Estimates for ideal, clean interfaces

Formula & Theory & W_sep [J m⁻²] \\
\hline
P63/mmc Cr2AlC(0001) on Fd-3m YNi2(110) & estimated r2SCAN+rVV10 & 4.4 \\